These calculated values have been blurred a little, so none is exact

formula & space group & case & method & remark & result \\
\hline
zinc-blende GaAs & - & complex formed by copper incorporated on the gallium sublattice and silicon incorporated on the arsenic sublattice (CuGa–SiAs) & approximate hybrid DFT (HSE06) & Cu_Ga–Si_As can rearrange into a lower defect & double acceptor level (-2/-1) above Ev 0.98 eV \\
orthorhombic Si2N2O & Cmc21 & complex formed by boron incorporated on the silicon sublattice and an oxygen-site vacancy (BSi–VO) & approximate hybrid DFT (HSE06) & the host may rearrange around B_Si–v_O(-3); B_Si–v_O(-3) may not be converged; at or just beyond a band edge in HSE06 & transition level (-3/-1) above Ev 6.96 eV \\